# Predictions of a model fitted to DFT for real and hypothetical materials

We ran ML-r²SCAN on ordered Hg$_{0.5}$Zn$_{0.5}$In (Fm-3m) and found that its resistivity at 300 K is 13.0 μΩ cm.
When Ba$_{3}$Pd$_{3}$Si$_{2}$ (R-3m) is calculated with ML-GGA-PBEsol, the resistivity at 300 K is 72 μΩ cm.
When Na$_{2}$V$_{10}$Ga$_{7}$Pd (Pmc2$_{1}$) is calculated with ML-r²SCAN, the resistivity at 300 K is 91 μΩ cm.
We ran ML-PBEsol + spin-orbit coupling on Nd$_{3}$Co$_{3}$Cu$_{17}$Pd$_{4}$Au$_{12}$ (P4/mmm) and found that its resistivity at 300 K is 19.5 μΩ cm.
We ran ML-PBEsol + spin-orbit coupling on Ga$_{3}$Ge (P-4m2) and found that its resistivity at 300 K is 18.9 μΩ cm.
When Ni5ScTe2 (I4/mmm) is calculated with ML-r²SCAN, the resistivity at 300 K is 41.9 μΩ cm.
When Sc5Ta5Sn2Mo2C10 (P1) is calculated with ML-GGA-PBEsol, the resistivity at 300 K is 52 μΩ cm.
We ran ML-r²SCAN on Th$_{2}$BSe (P6$_{3}$/mmc) and found that its resistivity at 300 K is 43.9 μΩ cm.
We ran ML-PBEsol + spin-orbit coupling on Cs$_{2}$Au (P6$_{3}$/mmc) and found that its resistivity at 300 K is 61 μΩ cm.
We ran ML-r²SCAN on NiPd$_{5}$Pt$_{4}$W (C222$_{1}$) and found that its resistivity at 300 K is 25.4 μΩ cm.
When MgZn (Pmma) is calculated with ML-r²SCAN, the resistivity at 300 K is 6.7 μΩ cm.
We ran ML-r²SCAN on Hf$_{4}$CN$_{3}$ (I4/mmm) and found that its resistivity at 300 K is 13.5 μΩ cm.
When LaSi$_{3}$ (Pm-3m) is calculated with ML-PBEsol + spin-orbit coupling, the resistivity at 300 K is 23.9 μΩ cm.
When WHf (Fd-3m) is calculated with ML-PBEsol + spin-orbit coupling, the resistivity at 300 K is 20.4 μΩ cm.
We ran ML-r²SCAN on Sr$_{4}$Bi$_{2}$N (I4/mmm) and found that its resistivity at 300 K is 87 μΩ cm.
We ran ML-r²SCAN on Mg$_{2}$BN$_{2}$ (I4/mmm) and found that its resistivity at 300 K is 23.0 μΩ cm.
When ZrW$_{2}$ (Fd-3m) is calculated with ML-PBEsol + spin-orbit coupling, the resistivity at 300 K is 12.3 μΩ cm.
When Sc$_{3}$CuTi$_{3}$ (C2/m) is calculated with ML-r²SCAN, the resistivity at 300 K is 184 μΩ cm.
We ran ML-r²SCAN on ThNi2RhAu2 (I-42m) and found that its resistivity at 300 K is 26.3 μΩ cm.
When KTl$_{15}$Bi$_{4}$ (P-62m) is calculated with ML-GGA-PBEsol, the resistivity at 300 K is 92 μΩ cm.
When Ta$_{2}$Ga$_{2}$FeCo (Pmm2) is calculated with ML-r²SCAN, the resistivity at 300 K is 78 μΩ cm.
When Hf$_{7}$B$_{4}$C$_{4}$ (Immm) is calculated with ML-r²SCAN, the resistivity at 300 K is 21.7 μΩ cm.
When NaPt6Ge4 (P-6m2) is calculated with ML-r²SCAN, the resistivity at 300 K is 48 μΩ cm.
When CaFeCo4B4 (Immm) is calculated with ML-r²SCAN, the resistivity at 300 K is 26.3 μΩ cm.